# Machine-learning estimates for known or invented materials (not first-principles results)

KLiNpF6 in #163 | ML-HSE | predicted band-gap energy 4.32 eV
Ca2Ni6H in Fm-3m, (331) surface | ML-r²SCAN | specific surface energy 1.33 J/m2
Ag6Ge3AsRu in P-62m, (30-32) surface | ML-GGA-PBEsol | specific surface energy 0.83 J/m2
amorphous B50Al27Ge16La7 oxide | ML-r2SCAN with HSE06's shift (remark: a learned potential made the glass; this method failed a lab check) | predicted Tauc optical gap 6.13 eV
Y3AlO6 in Cmc21, Sc on Y's site, in the growth that favours it most | ML-r2SCAN with HSE06 band edges (remark: further charges may be stable) | formation energy for EF in the middle of the band gap 0.38 eV
NaRbTi2H2F12 in C2/c | ML-GW (G₀W₀@r2SCAN) | predicted band-gap energy 9.80 eV
Ca3Mg2Se3 in #148 | ML-r2SCAN+rVV10 | incompressibility 39.5 GPa
LaAl0.25Sc0.75O3/Sr0.5Ca0.5Sn0.75Ge0.25O3 heterojunction, pseudomorphic on Ba0.5Ca0.5HfO3(001) | an ML model of a dielectric-dependent hybrid + SOC (remark: this method failed a lab check) | ΔEv (LaAl0.25Sc0.75O3 relative to Sr0.5Ca0.5Sn0.75Ge0.25O3) 0.53 eV
TaRh3 on InGaAs2(001) | ML-r²SCAN | interfacial energy 0.83 J/m2
Ba3Sb2Se7 in #139, neutral missing Se atom (V_Se), in the selenium-rich limit | ML-r²SCAN | formation enthalpy 0.29 eV
SnAsSbTe in R3m | ML-r2SCAN+rVV10 | modulus of elasticity in shear 22.1 GPa
Na3AsF7 in #8 | ML-r²SCAN | effective mass of holes 19.8 m₀